Estimated by a model fitted to DFT

cubic La(111)/rutile CoF₂(100) stack by estimated r2SCAN+rVV10 (remark: this method failed a lab check: work of separation) → ideal work of separation (W_sep) 2.98 J/m2
cubic TiPtGe(110)/cubic InP(110) stack by estimated r2SCAN+rVV10 → ideal work of separation (W_sep) 2.49 J/m2